Estimates, from a fitted model

# ML-estimated static dielectric constant ε(0); ML-estimated band gap [eV]; ML-estimated atomic volume [Å³]; ML-estimated modulus of compression [GPa]; ML-estimated melting temperature [K]
PdCl4 is 5.0 1.42 24.2 15.7 386
La₀.₂Y₀.₈H₃ is 19.3 2.40 10.11 74 1314
Ba₅NdTaH₁₂O₁₅ is 13.3 4.67 12.09 44.1 980
BaV₂S₆ is 12.9 1.16 22.8 33.3 1298
Ba₃BTa₃O₁₂ is 28.2 4.10 14.08 127 1820
Sr₂HoNbSm₀.₀₁₇₅Pr₀.₀₀₀₅O₆.₀₄ is 28.4 3.92 14.04 142 2676
Zn₂C₇S₂O₇ is 4.12 4.25 16.71 20.7 663
Ga0.24Sc0.76N is 36.9 2.05 11.09 201 2393
Dy₂W₂O₇ is 19.2 0.40 12.37 175 2118
BaBrCl is 8.0 6.85 31.3 31.6 1115
Er₂B₂F₂O₅ is 10.1 6.91 10.94 143 1581
Sr₂.₅Y₁.₅Bi₃ is 19.9 0.22 33.9 40.8 1706
Ba2GdGe3SbO12 is 11.3 4.38 15.02 95 1730
ordered SrZr₀.₁₂₅Ti₀.₈₇₅O₃ is 272 3.24 12.08 165 2179
Sc₀.₁₂B₀.₈₈N is 9.2 4.92 9.27 171 1744
Sr₃NdNb₃O₁₂ is 35.0 4.19 13.69 121 1855